Compound  Theory  Remark  Work of adhesion (lesser of the work of separation and twice the metal surface energy) [J/m^2]
rutile-type MgF2(100) covered by Pd(111)  ML-r2SCAN+rVV10  this method failed a lab check  0.421